{"compound": "Si-Sc-Al-La-O-N glass (cation ratio Si:Sc:Al:La = 57:29:8:6, N/(N+O) = 0.31)", "method": "ML-hybrid DFT (HSE06)", "remark": "a learned potential made the glass", "estimated band gap Eg including band-tail states [eV]": 4.31}